{"formula": "AlGaAs2 channel with an a-Si0.6Ca0.4O1.6 dielectric", "xc": "ML-r2SCAN with hybrid band edges", "remark": "a learned potential made the glass; this method failed a lab check", "ΔEc (Si0.6Ca0.4O1.6 minus AlGaAs2) [eV]": 2.07}
{"formula": "Si3Ge channel with an a-Ti0.6Si0.4O1.71N0.19 dielectric", "xc": "ML-r2SCAN with hybrid band edges", "remark": "a learned potential made the glass; this method failed a lab check", "ΔEc (Ti0.6Si0.4O1.71N0.19 minus Si3Ge) [eV]": 0.80}
{"formula": "GaN channel with an a-Hf0.8Sr0.2O1.8 dielectric", "xc": "ML-r2SCAN with hybrid band edges", "remark": "a learned potential made the glass; this method failed a lab check", "ΔEc (Hf0.8Sr0.2O1.8 minus GaN) [eV]": 2.00}
{"formula": "GaAs channel with an a-Al0.7Ga0.3O1.5 dielectric", "xc": "ML-r2SCAN with hybrid band edges", "remark": "a learned potential made the glass; this method failed a lab check", "ΔEc (Al0.7Ga0.3O1.5 minus GaAs) [eV]": 1.23}
{"formula": "Ge7Sn channel with an a-Ta2O5 dielectric", "xc": "ML-r2SCAN with hybrid band edges", "remark": "a learned potential made the glass; this method failed a lab check", "ΔEc (Ta2O5 minus Ge7Sn) [eV]": 1.95}
{"formula": "GaN channel with an a-Hf0.9Si0.1O2 dielectric", "xc": "ML-r2SCAN with hybrid band edges", "remark": "a learned potential made the glass; this method failed a lab check", "ΔEc (Hf0.9Si0.1O2 minus GaN) [eV]": 2.10}
{"formula": "Si channel with an a-Ti0.7Sn0.3O2 dielectric", "xc": "ML-r2SCAN with hybrid band edges", "remark": "a learned potential made the glass; this method failed a lab check", "ΔEc (Ti0.7Sn0.3O2 minus Si) [eV]": 0.16}
{"formula": "1L WS2 channel with an a-AlO1.29N0.14 dielectric", "xc": "ML-r2SCAN with hybrid band edges", "remark": "a learned potential made the glass; this method failed a lab check", "ΔEc (Al1O1.29N0.14 minus WS2) [eV]": 1.71}